compound, space group, method, electron density of states mass [m_e]
N20H30Se, No. 5, ML-r2SCAN+rVV10, 1.7
C2H5TlN2O5, No. 4, ML-r2SCAN+rVV10, 3
FeO2, No. 64, ML-r²SCAN, 3
CsPuF6, No. 148, ML-r²SCAN, 32
Mn2SrI6, No. 162, ML-r2SCAN+U+rVV10, 4
Ag2AlLuSe4, P1, ML-r2SCAN+rVV10, 0.25
Ag2CuMgF6, No. 14, ML-r²SCAN, 14
SrAcLa3O7, No. 35, ML-r²SCAN, 0.8
SrEu(ZrN2)Br2, No. 8, ML-r²SCAN, 0.9
BiLa2NbO8, No. 65, ML-r²SCAN, 0.6
NaHfOBr3, No. 65, ML-r²SCAN, 3
Sr2Pt3O8, No. 166, ML-r²SCAN, 5